At the ML-r2SCAN+U level, SnVWO6 [P-31c] shows a formation energy of -2.17 eV/atom. According to ML-r2SCAN+rVV10 with HSE06 band edges, a film of fcc Au (100) on hexagonal AlN (10-10) (remark: this method failed a lab check) has an electron barrier of 3.39 eV. According to ML-r2SCAN+rVV10, amorphous Se48H52 at 1.848 g/cm³ (remark: a learned potential made the glass) has a Young's modulus of 24.3 GPa. At the ML-r2SCAN level, monoclinic SrRh3Al2 (11-3) [#12] shows a surface energy of 1.46 J/m2. At the ML-r2SCAN with HSE06 band edges level, a NiSb2 contact on AlGaN2 (0001) (remark: this method failed a lab check) shows an electron barrier of 1.60 eV. At the ML-HSE06 level, orthorhombic ZnB2SiN4 [#31] shows a predicted band gap of 5.64 eV. According to ML-r2SCAN+rVV10 with HSE06 band edges, TiSe2/1L MoSSe (S side down) (remark: this method failed a lab check) has an electron barrier of 1.03 eV. At the ML-HSE06 + spin-orbit coupling level, the interface of Cd0.625Hg0.375S with Al0.25In0.75As, strained to InP (001) (remark: this method failed a lab check) shows a hole barrier from the first layer into the second of -0.94 eV. According to an ML model of the study of adsorption in HSE06+D4 (starting from r2SCAN's structures), monoclinic Ti3BiSn (10-2) [#11] has an adsorption energy of H by HSE06+D4 of -1.21 eV. At the ML-r2SCAN+rVV10 level, bilayer Cu3Se2O6Cl2 (remark: this method failed a lab check) shows a work of separation of 0.270 J/m². According to ML-HSE06, monoclinic Be4TiN4 [#13] has a predicted band gap of 2.53 eV. According to ML-RPBE, hexagonal AlPtP (0001) [#187] has an adsorption energy of O by RPBE of -0.52 eV. According to ML-r2SCAN, tetragonal Na2WS4 [#121] has a shear modulus of 7.6 GPa. At the ML-RPBE level, cubic LiAgAl6 (110) [#225] shows an adsorption energy of C by RPBE of 2.77 eV. At the ML-r2SCAN with HSE06 band edges level, TiGa3 on Si(111), with segregated Pd (remark: this method failed a lab check) shows an electron barrier of 0.51 eV. According to ML-r2SCAN+rVV10 with HSE06 band edges, Ag on Cd's site in CsErCdTe3 [Cmcm] (remark: further charges may be stable; 4f levels left out) has a transition level above valence band (0/-1) of 0.19 eV.